## Au(111)/monolayer BiOBr contact
ML-r2SCAN+rVV10 results
unrelaxed work of separation: 0.39 J/m²

## TaC(100)/monolayer Sb2Te3 contact
ML-r2SCAN+rVV10 results
unrelaxed work of separation: 0.75 J/m²

## monolayer InSe on PdTe2
ML-r2SCAN+rVV10 results
unrelaxed work of separation: 0.28 J/m²

## TaN(100)/monolayer ZrNCl contact
ML-r2SCAN+rVV10 results
unrelaxed work of separation: 1.36 J/m²

## monolayer PtTe2 on Rh(100)
ML-r2SCAN+rVV10 results
unrelaxed work of separation: 2.18 J/m²

## Ag(110)/monolayer WS2 contact
ML-r2SCAN+rVV10 results
unrelaxed work of separation: 0.70 J/m²

## monolayer Bi2Se3 on IrTe2
ML-r2SCAN+rVV10 results
unrelaxed work of separation: 0.29 J/m²

## Mo(100)/monolayer ZrS2 contact
ML-r2SCAN+rVV10 results
unrelaxed work of separation: 3.11 J/m²

## ZrSiSe/monolayer h-BN contact
ML-r2SCAN+rVV10 results
unrelaxed work of separation: 0.27 J/m²

## TaN(100)/monolayer PdS2 contact
ML-r2SCAN+rVV10 results
unrelaxed work of separation: 3.94 J/m²

## monolayer BiOI on 1T-TaS2
ML-r2SCAN+rVV10 results
unrelaxed work of separation: 0.25 J/m²

## Ir(110)/monolayer antimonene contact
ML-r2SCAN+rVV10 results
unrelaxed work of separation: 3.72 J/m²

## Os(10-10)/monolayer Bi2Se3 contact
ML-r2SCAN+rVV10 results
unrelaxed work of separation: 4.18 J/m²

## graphite/monolayer MoTe2 contact
ML-r2SCAN+rVV10 results
unrelaxed work of separation: 0.33 J/m²

## Ca2N/monolayer arsenene contact
ML-r2SCAN+rVV10 results
unrelaxed work of separation: 1.72 J/m²

## VS2/monolayer α-In2Se3 (tetrahedral In down) contact
ML-r2SCAN+rVV10 results
unrelaxed work of separation: 0.25 J/m²

## Cu(100)/monolayer ZrNCl contact
ML-r2SCAN+rVV10 results
unrelaxed work of separation: 0.44 J/m²

## Ta2Se/monolayer HfSe2 contact
ML-r2SCAN+rVV10 results
unrelaxed work of separation: 0.38 J/m²

## graphite/monolayer PbI2 contact
ML-r2SCAN+rVV10 results
unrelaxed work of separation: 0.21 J/m²

## Ta2Se/monolayer PtS2 contact
ML-r2SCAN+rVV10 results
unrelaxed work of separation: 0.38 J/m²

## monolayer ZrSe2 on HfTe2
ML-r2SCAN+rVV10 results
unrelaxed work of separation: 0.24 J/m²

## VN(100)/monolayer WS2 contact
ML-r2SCAN+rVV10 results
unrelaxed work of separation: 0.57 J/m²

## monolayer MoSSe (Se side down) on Tl(10-10)
ML-r2SCAN+rVV10 results
unrelaxed work of separation: 0.41 J/m²

## NbSe2/monolayer MoTe2 contact
ML-r2SCAN+rVV10 results
unrelaxed work of separation: 0.35 J/m²